Within ML-r2SCAN, Sn₂HfAg in P4/mmm is found to have a lowest principal unscreened plasma frequency of 4.52 eV.
CaAgNi₄Ge₄ in P4/mmm was studied in ML-r2SCAN, where its lowest principal unscreened plasma frequency equals 4.43 eV.
Within ML-r2SCAN, LaNi₆Ga₆ in Immm is found to have a lowest principal unscreened plasma frequency of 2.45 eV.
Within ML-r2SCAN, Ca₃In₄Sn in Cmcm is found to have a lowest principal unscreened plasma frequency of 1.95 eV.
Within ML-r2SCAN, NbAuZnGa in Pmmm is found to have a lowest principal unscreened plasma frequency of 4.08 eV.
CoZn4Ga2 in R-3m was studied in ML-r2SCAN, where its lowest principal unscreened plasma frequency equals 3.96 eV.
ZrB₂Cu in Pmmn was studied in ML-r2SCAN, where its lowest principal unscreened plasma frequency equals 3.04 eV.
Within ML-r2SCAN, Ca3Au2Si4 in C2/m is found to have a lowest principal unscreened plasma frequency of 2.22 eV.
Sr₅PdZn₆ in Immm was studied in ML-r2SCAN, where its lowest principal unscreened plasma frequency equals 3.05 eV.
PdAu₁₅ in P6̄m2 was studied in ML-r2SCAN, where its lowest principal unscreened plasma frequency equals 7.59 eV.
Ca7Mg3Ga3Cu2Au8 in C2 was studied in ML-r2SCAN, where its lowest principal unscreened plasma frequency equals 2.97 eV.
Within ML-r2SCAN, Ca2IrCu in P4/mmm is found to have a lowest principal unscreened plasma frequency of 3.85 eV.
Within ML-r2SCAN, Al₄Cr₄Co₂CS₂ in P1 is found to have a lowest principal unscreened plasma frequency of 0.79 eV.
Within ML-r2SCAN, RuPd₃ in P4/mmm is found to have a lowest principal unscreened plasma frequency of 5.14 eV.
Within ML-r2SCAN, Sr₄Al₉Ga₂₇Fe₈ in R3̄ is found to have a lowest principal unscreened plasma frequency of 1.72 eV.
Ca₂LaMgSn₄Au₈ in R3̄m was studied in ML-r2SCAN, where its lowest principal unscreened plasma frequency equals 3.83 eV.
Within ML-r2SCAN, YRhAl₅ in P4/mmm is found to have a lowest principal unscreened plasma frequency of 3.82 eV.
Ca₂Pd₆SiP in R3̄m was studied in ML-r2SCAN, where its lowest principal unscreened plasma frequency equals 3.07 eV.
Er₂TeCo in P4/mmm was studied in ML-r2SCAN, where its lowest principal unscreened plasma frequency equals 2.30 eV.
AlTi₂Se₄ in C2/m was studied in ML-r²SCAN+rVV10, where its lowest principal unscreened plasma frequency equals 1.11 eV.
Mg12Zn3Bi48Ir in P42/mnm was studied in ML-r2SCAN, where its lowest principal unscreened plasma frequency equals 2.82 eV.
Ti₂SnC in P6₃/mmc was studied in ML-r2SCAN, where its lowest principal unscreened plasma frequency equals 3.23 eV.
CaIn₃N₄ in P4̄3m was studied in ML-r²SCAN+rVV10, where its lowest principal unscreened plasma frequency equals 1.60 eV.
Y₆PdP₂S₃ in C2/m was studied in ML-r2SCAN, where its lowest principal unscreened plasma frequency equals 2.05 eV.